| Compound | Space group | Theory | Remark | Result |
|---|---|---|---|---|
| orthorhombic NbInF$_{5}$ | #74 | ML-r²SCAN | - | effective mass (holes) 9.0 m_0 |
| interface of β-Ga$_{2}$O$_{3}$ with β-Al$_{1.25}$In$_{0.5}$Ga$_{0.25}$O$_{3}$, coherently strained to (001)-oriented β-AlIn$_{0.25}$Ga$_{0.75}$O$_{3}$ | - | an ML model of a dielectric-dependent hybrid+SOC | this method failed a lab check | E$_{c}$(β-Al$_{1.25}$In$_{0.5}$Ga$_{0.25}$O$_{3}$) - E$_{c}$(β-Ga$_{2}$O$_{3}$) 0.42 eV |